# Predictions of a model fitted to DFT for known or invented materials

ML-r2SCAN+rVV10 run on gallium in P63/mmc, Ti at infinite dilution finished: heat of solution ΔH_sol from the pure element = -0.82 eV
ML-r²SCAN run on α-chromium, Ag at infinite dilution finished: heat of solution ΔH_sol from the pure element = 1.91 eV